Estimates, from a fitted model

# ML-estimated bulk modulus B [GPa]; ML-estimated temperature of fusion [K]; ML-estimated thermal conductivity [W/(m K)]; ML-estimated ΔH_f [eV/atom]
Ba₃Cl₂O₂: 46 1500 1.34 -3.02
SrSbSe₃: 34 1000 0.63 -1.03
Al₂P: 74 1300 36.5 -0.37
ClReO3: 13 460 2.35 -1.33
Cu(BrO3)2: 23 550 2.11 -0.17
PmAs2Pd2: 100 1600 18.8 -0.91
Pb₀.₉₂Cd₀.₀₈Te: 41 1100 1.37 -0.37
V2InC: 170 1900 28.4 -0.38
cubic Y₃Si (Pm-3m): 56 1800 2.46 -0.54
Al₅B₄: 130 1400 160 -0.10
In0.792Al0.008Fe6.32W0.88: 160 1500 11.1 0.05
NiRuMnSi: 190 1600 15.3 -0.46
ScI₃: 14 1000 1.24 -1.40
CePdTl0.99Mg0.01: 76 1300 4.68 -0.69
Eu₃Fe₂In₁₅: 55 990 12.5 -0.29
NaZnP₂HSO₉: 50 900 1.34 -2.06
Gd2Re3Cl7: 46 1100 1.44 -1.54
Eu2CdSb2: 41 1400 0.96 -0.97
PrCrP3: 110 1500 3.02 -0.90
SiIr₃O₈: 300 1700 37.5 -1.32
trigonal Sr(HO)₂ (P-3m1): 31 1000 8.5 -2.01
Ga2Se: 45 790 13.6 -0.40
Li₂MgIrO₄: 110 1500 5.0 -1.96
Mg2FeSbO6: 180 1800 7.2 -2.27
Na2SrI4O12: 33 830 0.98 -1.06
Al₇Te₃: 43 1100 18.9 -0.27
CNa₂O₉Se₃: 29 680 1.33 -1.30
Fe₀.₇₆Mg₀.₂₄O: 150 1800 6.4 -1.85
Nb₈Fe₃Ru₂: 230 1800 10.8 -0.14
Ba₂NiGe₂O₇: 90 1900 2.62 -2.40
Na₅InO₄: 55 1300 4.39 -1.64
MnCo₆Ge₄: 170 1300 7.9 -0.25